Rough figures, taken from calculations and perturbed at random

wurtzite aluminum nitride, S at the N position neighboring a vacant N site
functional: approximate HSE06 hybrid DFT
(−1/−2) charge transition level above the VBM: 5.2 eV

polar orthorhombic hafnium oxide [Pca2₁], Si at the Hf position neighboring Ti at the Hf position
functional: approximate HSE06 hybrid DFT
remark: the host may rearrange around Si_Hf–Ti_Hf(+2)
(+2/+1) charge transition level above the VBM: 0.43 eV